None of the values below was calculated or measured; each is a machine-learned estimate of what the named method would yield. Some random noise has been added.

In ML-r2SCAN, the segregation energy (energy change on moving the dopant from inside the semiconductor to its most stable interface site) associated with a single Nb interstitial at the YIr/Si(100) interface (remark: an idealized interface) is -1.62 eV.
With ML-r2SCAN, the relaxed work of separation (cost per unit area of detaching the film, with the impurity on the more favourable face) for HfO<sub>2</sub>(111) (baddeleyite type) coated with Pd(001), with a sheet density of 1.0e15 H atoms per cm² at the boundary (remark: not checked against measurements) is 0.55 J/m².
The short answer is that the ML-r2SCAN interfacial segregation energy (energy at the preferred interface site, taking the semiconductor interior as zero) for Ca<sub>5</sub>Ge<sub>3</sub> on Si(100) with the Na interstitial at the interface (remark: an idealized interface) is about -1.03 eV.
Applied to silver in an interstitial position neighboring a substitutional strontium dopant in Si, ML-HSE06 gives the binding energy (positive means attraction) for neutral pair from neutral constituents as about 2.6 eV.
